Machine-learning estimates, not calculations

Formula & Theory & Remark & Work of separation [J/m²] \\
\hline
orthorhombic V6Si5(011)/orthorhombic platinum silicide (101) & estimated r²SCAN+rVV10 & - & 3.3 \\
palladium(111)/vanadium disilicide (0001) interface & estimated r²SCAN+rVV10 & this method has passed no lab check, and failed one on pairs that react & 4.4 \\
Fd-3m ZrW2(110) on I4/mcm Cr5B3(101) & estimated r²SCAN+rVV10 & - & 6.2 \\
Cmcm NiB(010) on I4/mmm La2O2Te(103) & estimated r²SCAN+rVV10 & this method failed a lab check: work of separation & 1.2 \\
α-MoB(001)/hexagonal boron nitride (0001) & estimated r²SCAN+rVV10 & this method failed a lab check: work of separation & 0.3 \\
hexagonal rhenium(10-10)/cubic Sc3InN(110) & estimated r²SCAN+rVV10 & - & 3.2 \\
trigonal tantalum hemicarbide (0001)/hexagonal CaAgAs(10-10) & estimated r²SCAN+rVV10 & this method failed a lab check: work of separation & 3.1 \\
hexagonal vanadium aluminum carbide (0001)/hexagonal LaCu2(0001) & estimated r²SCAN+rVV10 & - & 3.8 \\